# Learned estimates of DFT results (not first-principles results)

We ran ML-r²SCAN on the dilute limit of Zr doping in face-centered cubic Rh and found that its solution energy E_sol (elemental solute reference) is -2.34 eV.